Machine-learning estimates for materials that may not exist (not simulated directly):

ML-r2SCAN+rVV10 with HSE06 band edges run on monolayer WSi2N4 on Ru(11-20) (remark: this method failed a lab check) finished: n-type Schottky barrier = 0.6 eV
ML-r2SCAN+rVV10 with HSE06 band edges run on monolayer GaSe contacted by Ta2Se (remark: this method failed a lab check) finished: n-type Schottky barrier = 0.5 eV
ML-r2SCAN+rVV10 with HSE06 band edges run on monolayer MoTe2 contacted by Zn (10-10) (remark: this method failed a lab check) finished: n-type Schottky barrier = 0.6 eV
ML-r2SCAN+rVV10 with HSE06 band edges run on monolayer h-BN contacted by Ag (110) (remark: this method failed a lab check) finished: n-type Schottky barrier = 2.3 eV
ML-r2SCAN+rVV10 with HSE06 band edges run on monolayer TiS3 contacted by Ta2Se (remark: this method failed a lab check) finished: n-type Schottky barrier = 0.2 eV
ML-r2SCAN+rVV10 with HSE06 band edges run on monolayer WSSe (Se side down) contacted by Au (110) (remark: this method failed a lab check) finished: n-type Schottky barrier = 0.9 eV
ML-r2SCAN+rVV10 with HSE06 band edges run on monolayer phosphorene on As(0001) (remark: this method failed a lab check) finished: n-type Schottky barrier = 0.6 eV
ML-r2SCAN+rVV10 with HSE06 band edges run on monolayer Bi2Se3 contacted by Cu (110) (remark: this method failed a lab check) finished: n-type Schottky barrier = -0.8 eV
ML-r2SCAN+rVV10 with HSE06 band edges run on monolayer Sb2Te3 contacted by Ag (100) (remark: this method failed a lab check) finished: n-type Schottky barrier = -0.3 eV
ML-r2SCAN+rVV10 with HSE06 band edges run on monolayer WSSe (S side down) contacted by Au (111) (remark: this method failed a lab check) finished: n-type Schottky barrier = 0.6 eV
ML-r2SCAN+rVV10 with HSE06 band edges run on monolayer MoS2 contacted by TaN (110) (remark: this method failed a lab check) finished: n-type Schottky barrier = 0.5 eV
ML-r2SCAN+rVV10 with HSE06 band edges run on monolayer WSi2N4 contacted by Sb (01-12) (remark: this method failed a lab check) finished: n-type Schottky barrier = 1.1 eV
ML-r2SCAN+rVV10 with HSE06 band edges run on monolayer BiOBr on WSi2(110) (remark: this method failed a lab check) finished: n-type Schottky barrier = -0.6 eV
ML-r2SCAN+rVV10 with HSE06 band edges run on monolayer GaTe contacted by NbSe2 (remark: this method failed a lab check) finished: n-type Schottky barrier = 1.7 eV
ML-r2SCAN+rVV10 with HSE06 band edges run on monolayer MoS2 contacted by RuAl (110) (remark: this method failed a lab check) finished: n-type Schottky barrier = 0.8 eV
ML-r2SCAN+rVV10 with HSE06 band edges run on monolayer antimonene contacted by Mg (10-10) (remark: this method failed a lab check) finished: n-type Schottky barrier = 0.7 eV
ML-r2SCAN+rVV10 with HSE06 band edges run on monolayer HfSe2 contacted by TaSe2 (remark: this method failed a lab check) finished: n-type Schottky barrier = 0.8 eV
ML-r2SCAN+rVV10 with HSE06 band edges run on monolayer WSSe (Se side down) contacted by Cu (111) (remark: this method failed a lab check) finished: n-type Schottky barrier = 0.8 eV
ML-r2SCAN+rVV10 with HSE06 band edges run on monolayer GaTe contacted by MoSi2 (110) (remark: this method failed a lab check) finished: n-type Schottky barrier = 0.5 eV
ML-r2SCAN+rVV10 with HSE06 band edges run on monolayer arsenene contacted by Pt (110) (remark: this method failed a lab check) finished: n-type Schottky barrier = 0.9 eV
ML-r2SCAN+rVV10 with HSE06 band edges run on monolayer PbI2 contacted by 1T-TaSe2 (remark: this method failed a lab check) finished: n-type Schottky barrier = 0.7 eV
ML-r2SCAN+rVV10 with HSE06 band edges run on monolayer arsenene contacted by TaN (110) (remark: this method failed a lab check) finished: n-type Schottky barrier = 0.9 eV
ML-r2SCAN+rVV10 with HSE06 band edges run on monolayer BiOBr contacted by Bi (01-12) (remark: this method failed a lab check) finished: n-type Schottky barrier = -0.3 eV
ML-r2SCAN+rVV10 with HSE06 band edges run on monolayer GeS contacted by TiN (100) (remark: this method failed a lab check) finished: n-type Schottky barrier = 0.3 eV